Estimates for ideal, clean interfaces

With ML-r2SCAN+rVV10, we obtain for orthorhombic RuB2(110) on a cubic Laves phase NdPt2(110) substrate a work of separation of 3.6 J/m². With ML-r2SCAN+rVV10, we obtain for TiSi2(001) [Fddd] on a monoclinic MoO2(010) substrate a work of separation of 2.4 J/m². With ML-r2SCAN+rVV10, we obtain for trigonal Sc2C(0001) on a WC-type ZrTe(10-10) substrate a work of separation of 2 J/m². With ML-r2SCAN+rVV10, we obtain for cubic TmMg(110) on a tetragonal CuMnAs(100) substrate a work of separation of 2.5 J/m². With ML-r2SCAN+rVV10, we obtain for tetragonal BaTiO3(100) on an orthorhombic SrZrO3(010) substrate a work of separation of 3.1 J/m². Calculations on Pm-3m TiRu(111) on Pnma Sr2Sn(100) with ML-r2SCAN+rVV10 (remark: this method failed a lab check: work of separation) yield a work of separation of 2.1 J/m². With ML-r2SCAN+rVV10, we obtain for body-centered tetragonal In(101) on an orthorhombic Ti9Se2(010) substrate a work of separation of 1.7 J/m². With ML-r2SCAN+rVV10, we obtain for TiSi2(010) [Cmcm] on an orthorhombic TiGe2(111) substrate a work of separation of 2.6 J/m².